- F-terminated diamond(001) with a ScNi2 overlayer: ML-r2SCAN with HSE06 band edges (remark: this method failed a lab check) ΦBn 0.52 eV